ML estimates for possibly hypothetical materials (not first-principles results):

compound  symmetry  system  functional  remark  result
amorphous Si70Al11Zr11B8 oxide  -  -  ML-r²SCAN with HSE06's shift  a learned potential made the glass; this method failed a lab check  estimated Tauc gap 6.04 eV
Rh(111) coating on Ga₂O₃(100) (β-gallia structure)  -  -  ML-r²SCAN+rVV10 with HSE06 band edges  -  electron barrier 0.79 eV
Cu₆NbVSe₈  P-42m  -  ML-r²SCAN  -  formation energy -0.60 eV per atom
face-centered cubic Pt  -  dilute Ga dopant  ML-r²SCAN  -  heat of solution from its element -1.84 eV
Fe4CoAl2  R-3m  (02-21) surface  ML-RPBE  -  adsorption energy of N by RPBE -0.77 eV
AgAlSeS  Cc  -  ML-GW (G0W0 from HSE06)  -  estimated band gap 3.34 eV
film of Fd-3m HfW₂(110) on Cmce P(010)  -  -  ML-r²SCAN+rVV10  this method failed a lab check  work of separation 3.50 J/m²
Pt₈I₈Br₂₁Cl₃(110) surface  Cc  -  ML-r²SCAN+rVV10  -  surface energy 0.19 J/m²
amorphous (GeO₂)₀.₄₁(Ta₂O₅)₀.₂₀₅(WO₃)₀.₂₇₇(HfO₂)₀.₁₀₈  -  -  ML-r²SCAN  a learned potential made the glass  static dielectric constant 10.8
Ga₄Cu₂SnHgTe₁₂Se₂  P-1  copper vacancy  ML-HSE06  further charges may be stable  transition level above valence band (0/-1) 0.05 eV
H-terminated diamond(111) contacted by Ru₂P  -  -  ML-r²SCAN with HSE06 band edges  this method failed a lab check  electron barrier 4.81 eV
BaHf0.25Ti0.75O3/LaScO3 on Ca0.5Pb0.5SnO3(001)  -  -  an ML model of a dielectric-dependent hybrid+SOC  this method failed a lab check  electron barrier from the first layer into the second 2.74 eV